README: all listed values are machine-learned estimates of what the stated method would give and should not be cited as calculations or measurements. Some random noise has been added.

Using ML-estimated r2SCAN+rVV10, we find that the work of separation (relaxed separated slabs minus the joined interface, per unit area, with the impurity on its preferred side) for the TiN(001)-on-MoSi2(001) (molybdenum disilicide structure) interface carrying a sheet density of 1.5e15 Al atoms per cm² (remark: this method has passed no lab check, and failed one on pairs that react) is 1.27 J/m².
For a defect pair in zinc-blende BAs with the Nb interstitial next to S occupying one As site, the neutral-state binding energy expected from ML-estimated HSE06 is about 1.1 eV.
When interstitial Ta attached to a dopant-vacancy complex of composition Bi2V in Ge (Fd-3m) (remark: all defects neutral) is treated with ML-estimated HSE06, the stepwise interstitial binding energy is 2.18 eV.
Result for the W interstitial added to the Si3V cluster in Ge (Fd-3m), ML-estimated HSE06 level, neutral-interstitial binding energy: about 4.0 eV.
ML-estimated HSE06 predicts the binding energy for the nearest-neighbour configuration of interstitial Au and one Zn atom in place of a host Si atom in SiGe (remark: all defects neutral) to be about 1.3 eV.
For the dopant segregation energy (best interface site relative to the semiconductor interior, negative if the interface is preferred) for H at an interstitial site at the interface that Ge(110) forms with Pt (fcc) (remark: an idealized interface), the ML-estimated r2SCAN value is -0.82 eV.
ML-estimated HSE06 puts the neutral-pair binding energy for the S interstitial next to one vanadium atom in an interstitial position in GaSb (F-43m) at 1.00 eV.
Density functional theory with ML-estimated HSE06 puts the neutral-interstitial binding energy for germanium containing an interstitial B atom attached to a monovacancy with four Zn substituted in its first shell at 2.4 eV.
For reference, the ML-estimated r2SCAN impurity-modified work of separation for the Rh(001)/X1 oxyorthosilicate-type La2SiO5(-101) junction incorporating S impurities at 2.1e14 cm⁻² (remark: not checked against measurements) is about 0.7 J/m2.
Turning to a vacant O site as a nearest neighbour of the Ca_Si substitutional defect in zircon, ZrSiO4, the ML-estimated HSE06 binding energy (energy released when two neutral defects form a neutral pair) amounts to 8.0 eV.
